ML-HSE06 predicts that Fe3VO6 (Cmc2_1) has an estimated E_gap of 1.5 eV.

ML-HSE06 gives La3Si5 (Cmcm) an estimated E_gap of 0.0 eV.